Cs$_2$ZnTe$_2$ (space group Immm) by ML-r2SCAN and r2SCAN+rVV10 => electronic part of the relative permittivity (ε$_{el}$) 4.54
LiGaSi$_2$O$_6$ (space group Cm) by ML-DFT-PBEsol => electronic part of the relative permittivity (ε$_{el}$) 2.91
Mg$_3$Zr$_3$Sc$_{11}$B$_2$N$_{19}$ (space group R3m) by ML-DFT-HSE06 => electronic part of the relative permittivity (ε$_{el}$) 7.12
Na$_6$Pu$_4$O$_{10}$·4H$_2$O (space group P$\bar{1}$) by ML-DFT-HSE06 => electronic part of the relative permittivity (ε$_{el}$) 3.25
Sr$_3$ScCrO$_6$ (space group R$\bar{3}$c) by ML-DFT-HSE06 => electronic part of the relative permittivity (ε$_{el}$) 3.85
Ag$_4$PbMg$_2$SnS$_8$ (space group P$\bar{4}$) by ML-DFT-r2SCAN => ε$_∞$ (r2SCAN) 7.09
LiTiF$_5$ (space group C2/c) by ML-DFT-HSE06 => electronic part of the relative permittivity (ε$_{el}$) 2.21
Cd$_2$SeS (space group P$\bar{4}$m2) by ML-r2SCAN and r2SCAN+rVV10 => electronic part of the relative permittivity (ε$_{el}$) 6.02
GePCN (space group Pc) by ML-DFT-r2SCAN => electronic part of the relative permittivity (ε$_{el}$) 6.49
Ag$_2$CdSiS$_2$Se$_2$ (space group C2) by ML-DFT-HSE06 => electronic part of the relative permittivity (ε$_{el}$) 5.92
FeAs$_2$O$_7$ (space group P2$_1$) by ML-DFT-HSE06 => electronic part of the relative permittivity (ε$_{el}$) 4.46
Mg$_3$Ni$_2$Ge$_{15}$O$_{20}$ (space group I4/mcm) by ML-DFT-r2SCAN => ε$_∞$ (r2SCAN) 5.92
SrSb$_2$O$_6$ (space group R$\bar{3}$m) by ML-HSE06, on the structure from r2SCAN => high-frequency dielectric constant (HSE06) 3.12
C$_{20}$H$_{12}$Br$_2$N$_2$ (space group P$\bar{1}$) by ML-DFT-HSE06 => electronic part of the relative permittivity (ε$_{el}$) 3.25
Ag$_2$BeSnTe$_4$ (space group I$\bar{4}$) by ML-DFT-r2SCAN => ε$_∞$ (r2SCAN) 10.6
CoMnAl2O6 (space group R3) by ML-r2SCAN+U and HSE06 => electronic part of the relative permittivity (ε$_{el}$) 4.97
Ga$_4$Al$_2$O$_9$ (space group P$\bar{3}$c1) by ML-DFT-r2SCAN => ε$_∞$ (r2SCAN) 3.69
In3TaO7 (space group P-1) by ML-DFT-r2SCAN => electronic part of the relative permittivity (ε$_{el}$) 4.71
NaSnN (space group P6$_3$mc) by ML-DFT-HSE06 => electronic part of the relative permittivity (ε$_{el}$) 7.06
Ho$_2$O$_2$S (space group P$\bar{3}$m1) by ML-DFT-HSE06 => electronic part of the relative permittivity (ε$_{el}$) 4.53
KNb2PS10 (space group Pca21) by ML-DFT-HSE06 => electronic part of the relative permittivity (ε$_{el}$) 5.00
Ca$_2$La$_2$O$_5$ (space group P2$_1$/m) by ML-r2SCANh => electronic part of the relative permittivity (ε$_{el}$) 3.76
Ga$_2$Al$_2$GeO$_8$ (space group C2/m) by ML-DFT-r2SCAN => ε$_∞$ (r2SCAN) 3.33
BaTl4Al6O16 (space group P2/c) by ML-DFT-r2SCAN => ε$_∞$ (r2SCAN) 3.93
H$_{12}$C$_9$N$_2$O$_7$ (space group P$\bar{1}$) by ML-DFT-r2SCAN => electronic part of the relative permittivity (ε$_{el}$) 2.78
Gd$_3$CuSiS$_7$ (space group P6$_3$) by ML-DFT-HSE06 => electronic part of the relative permittivity (ε$_{el}$) 6.51
CaW$_2$O$_4$ (space group Pnma) by ML-r2SCAN+U and HSE06 => electronic part of the relative permittivity (ε$_{el}$) 6.04
Bi$_3$O$_4$Br (space group P4/mmm) by ML-DFT-r2SCAN => ε$_∞$ (r2SCAN) 5.89
Li$_4$Zn$_2$C$_2$SO$_7$ (space group P2$_1$/c) by ML-DFT-r2SCAN => electronic part of the relative permittivity (ε$_{el}$) 2.73
CoPtF$_6$ (space group P$\bar{1}$) by ML-r2SCAN and HSE06 => electronic part of the relative permittivity (ε$_{el}$) 2.95
K$_2$PbO$_3$ (space group P6$_3$/mcm) by ML-DFT-r2SCAN => ε$_∞$ (r2SCAN) 3.94
GdScAg$_2$W$_4$S$_{16}$ (space group I$\bar{4}$) by ML-DFT-HSE06 => electronic part of the relative permittivity (ε$_{el}$) 6.29